Estimates from a network trained on simulations (not simulated directly):

Calculations on Y$_{2}$MgRh$_{4}$Si$_{3}$ [P-1] with ML-r2SCAN yield a cohesive energy of 5.56 eV/atom.